formula  symmetry  system  method  remark  result
BiNi$_{2}$SnO$_{6}$  I$\bar{4}$  -  ML-r²SCAN+U+rVV10  -  predicted band gap 0.04 eV
Ta$_{14}$Fe$_{7}$GeO$_{44}$  C222  at 300 K  ML-r2SCAN  -  isotopically pure lattice thermal conductivity 4.9 W/(m K)
MgZn$_{2}$P$_{2}$  P$\bar{3}$m1  Zn-on-Mg antisite, in the growth that favours it most  ML-r²SCAN+rVV10 with HSE06 band edges  further charges may be stable  formation energy with Fermi level in mid gap 0.58 eV
InPt on amorphous ZrO2 with 2 O/nm² between them  -  -  ML-r2SCAN  a learned potential made the glass; this method failed a lab check  effective work function 4.67 eV
a-Al$_{2}$O$_{3}$ covered by crystalline Al$_{3}$Ti, with 7 interfacial O atoms per nm²  -  -  ML-r2SCAN  a learned potential made the glass; this method failed a lab check  effective work function 3.49 eV
Bi  R$\bar{3}$m  isolated Zr solute atom  ML-r²SCAN+rVV10  -  heat of solution from its element 0.82 eV
CsLa$_{3}$Al$_{4}$Te$_{3}$S$_{9}$  P$\bar{1}$  -  ML-r²SCAN+rVV10  -  mean lattice thermal conductivity with one isotope of each element at 300 K by the Boltzmann equation in r2SCAN 0.97 W/(m K)
Y5AlSe4  I4/m  -  ML-r²SCAN+rVV10  -  plasma frequency 3.73 eV
As$_{29}$Sb$_{13}$Se$_{58}$ glass  -  -  ML-r²SCAN+rVV10  a learned potential made the glass  Young's modulus 16.3 GPa
HgBeSe$_{2}$  I$\bar{4}$2d  Al on the Be site  ML-r²SCAN with HSE06 band edges  further charges may be stable  transition level above valence band (+1/0) 1.90 eV
P(010) [Cmce]/NbTe$_{2}$(20$\bar{1}$) [C2/m] junction  -  -  ML-r²SCAN+rVV10  this method failed a lab check  work of separation 0.32 J/m²
SrCoIr  Imma  -  ML-r2SCAN  -  predicted band gap 0.00 eV
KLu$_{2}$AgSe$_{4}$  P2$_{1}$/c  (011) surface  ML-r2SCAN  -  surface energy 0.47 J/m²
amorphous Co56Al22Ta13Cu9  -  -  ML-r2SCAN  a learned potential made the glass; the modulus is about 15% above a fully relaxed glass's  Young's modulus 154 GPa
OsPu3O8  Immm  O migration by the vacancy mechanism, path: the easiest  ML-r²SCAN on a learned potential's paths  -  migration barrier 0.88 eV
amorphous Mg0.8Er0.2O1.1 on GaP  -  -  ML-r²SCAN with hybrid band edges  a learned potential made the glass; this method failed a lab check; 4f levels left out  electron barrier 1.05 eV
Cs$_{5}$I$_{4}$Cl  Immm  -  ML-HSE06  -  predicted band gap 4.98 eV
Al$_{3}$W  Fm$\bar{3}$m  -  ML-r2SCAN  -  resistivity at 300 K 20.4 μΩ cm
CuAl$_{2}$/InP(001)  -  -  ML-r²SCAN with HSE06 band edges  this method failed a lab check  electron barrier 0.25 eV
1L-PtSe$_{2}$/AuAl$_{2}$(111) interface  -  -  ML-r²SCAN+rVV10 with HSE06 band edges  this method failed a lab check  electron barrier 0.88 eV
CaSc$_{6}$Mg  Amm2  -  ML-r2SCAN  -  bulk modulus 45.0 GPa
66.3MgO–26.7SiO$_{2}$–7Al$_{2}$O$_{3}$ glass (mol%)  -  -  ML-r2SCAN  a learned potential made the glass  predicted gap with tail states 3.94 eV
1L-ZrS$_{3}$/Pb(111) interface  -  -  ML-r²SCAN+rVV10 with HSE06 band edges  this method failed a lab check  electron barrier 0.06 eV
MnFe$_{2}$Ni$_{9}$  P$\bar{3}$m1  neutral Mn vacancy, Mn-rich  ML-r2SCAN  -  formation energy 2.40 eV